Formula	Space group	Method	Remark	Predicted absorption threshold measured from the band-gap energy [eV]
Sr3Tm2Ge3O12	#230	ML-r2SCAN+U shifted to the HSE06 gap	4f levels left out	0.233
Y6MgSn2S14	P3	ML-r2SCAN shifted to the HSE06 gap	-	0.116
Cs2Cd2Te2S	#12	ML-r2SCAN+rVV10 shifted to the HSE06 gap	-	0.107
La2CuBiSe5	#46	ML-r2SCAN shifted to the HSE06 gap	-	0.263